# ML estimates for real and hypothetical materials

## orthorhombic Dy3Ni7Ge2 (Cmmm, orthorhombic)
ML-r²SCAN results
colour CIELAB (L*): 81.3

## tetragonal Ca4Nb6Ga4SnN4 (I4/mmm, tetragonal)
ML-r²SCAN results
colour CIELAB (L*): 76.2

## Ba2AgGaAl2 (Fmmm)
ML-r²SCAN results
colour CIELAB (L*): 72.1

## orthorhombic Hf2Zr3Sc2Mo3C10 (Pmn2_1, orthorhombic)
ML-r²SCAN results
colour CIELAB (L*): 72.3

## monoclinic Sr2Ru2Al2C (C2/m, monoclinic)
ML-r²SCAN results
colour CIELAB (L*): 72.3

## tetragonal Sc3CoAu2Sn3 (P4_2/mcm, tetragonal)
ML-r²SCAN results
colour CIELAB (L*): 76.3

## monoclinic Ca3MgAg (P2_1/m, monoclinic)
ML-r²SCAN results
colour CIELAB (L*): 89.9

## trigonal VMnAlC (P-3m1, trigonal)
ML-r²SCAN results
colour CIELAB (L*): 74.7

## Nb2Ni9Ga (P4/mmm)
ML-r²SCAN results
colour CIELAB (L*): 83.4

## monoclinic Ba2AgZn6Bi (C2/m, monoclinic)
ML-r²SCAN results
colour CIELAB (L*): 81.4

## monoclinic Ca6Ag5Ga (P2/c, monoclinic)
ML-r²SCAN results
colour CIELAB (L*): 83.5

## MgScS2 (R-3m)
ML-r²SCAN results
colour CIELAB (L*): 39.6